interface of InGaAs (In content 75%) with In0.5Al0.4375Ga0.0625As on a (001) In0.25Al0.75Sb substrate; ML-HSE06 + spin-orbit coupling (remark: this method failed a lab check); VBO (In0.75Ga0.25As − In0.5Al0.4375Ga0.0625As): 0.14 eV
Ge2As2S7 (Pba2), neutral S vacancy, S-rich; ML-r2SCAN+rVV10; energy of formation: 0.93 eV
a-S86Ge14; ML-r2SCAN+D3 (remark: a learned potential made the glass); estimated bandgap without tail states: 2.47 eV
amorphous Si49Y41Co10 oxide; ML-r2SCAN (remark: a learned potential made the glass); static relative permittivity: 10.4
Pb5Se2I6 (C2/m); ML-r2SCAN and r2SCAN+rVV10; static relative permittivity: 26.4
Si2H4LiO5P(010) slab (P21/c, no. 14), from the bulk band edges; ML-HSE06; IP: 8.03 eV
interface of β-(Al0.375Ga0.625)2O3 with β-Al1.5In0.25Ga0.25O3 on a (010) β-Al0.5In0.5GaO3 substrate; an ML model of a dielectric-dependent hybrid + spin-orbit coupling (remark: this method failed a lab check); VBO (β-Al0.75Ga1.25O3 − β-Al1.5In0.25Ga0.25O3): 0.25 eV
barium yttrium oxide BaY2O4 (Cmcm, no. 63); ML-r2SCAN (remark: without LO-TO splitting); ω_max(Γ): 578 cm^-1
VGa4Fe3As4O24 (P42nm); ML-r2SCAN+U and HSE06; static relative permittivity: 19.6
PSnBS4 (P21, no. 4); ML-r2SCAN and r2SCAN+rVV10; high-frequency dielectric constant: 6.60
Rb9Na3Mn6Ni7O32 (P-3m1, no. 164); ML-r2SCAN+U; hole effective mass: 11.4 m₀
tungsten boride WB2 (R-3m, no. 166), (01-18) face; ML-r2SCAN; surface formation energy: 2.78 J/m2
mercury palladium sulfide HgPd3S4 (Pm-3n, no. 223); ML-r2SCAN; formation energy per atom: -0.40 eV atom⁻¹
intermetallic LaY2In (Pnma, no. 62); ML-r2SCAN; estimated band gap E_g: 0.00 eV
Cs2LiTlF6 (Fm-3m), (100) surface; ML-r2SCAN; IP: 6.79 eV
lithium copper zinc germanide Li6Cu2ZnGe3 (Imm2, no. 44); ML-r2SCAN+rVV10; K_0: 64 GPa